Rough figures, taken from calculations and perturbed at random

Within approximate HSE06, N on O's site in HfO2 in Pca21 is found to have a transition level above valence band (+2/+1) of 1.88 eV.